Approximate values: calculated results with some random noise added.

At the approximate hybrid DFT (HSE06) level, the pair binding energy for C(O)^2+ + Ga(Zr)^- ⇌ (C(O)-Ga(Zr))^+ (isolated defects minus complex) for a C(O)-Ga(Zr) pair in monoclinic zirconia (P21/c) is 2.3 eV.
System: a Ti(Si)-C(i) pair in 4H-silicon carbide; functional: approximate hybrid DFT (HSE06); pair binding energy for Fermi energy at mid-gap (isolated defects minus complex): 1.5 eV.
The approximate PBE0 functional places the pair binding energy for C(N)^0 + N(O)^+ ⇌ (C(N)-N(O))^+ (isolated defects minus complex) for a C(N)-N(O) pair in disilicon dinitride oxide (Si2N2O) (Cmc21) at 0.3 eV.
Turning to a La(Hf)-Y(Hf) pair in ordered Hf0.5Zr0.5O2 (Pc, chemically ordered alloy) (remark: the host may rearrange around La_Hf–Y_Hf(+2); the host may rearrange around La_Hf(+2); the host may rearrange around Y_Hf(+1)), the approximate hybrid DFT (HSE06) pair binding energy for Fermi level at the host's own trapped hole's level (isolated defects minus complex) amounts to about 0.83 eV.
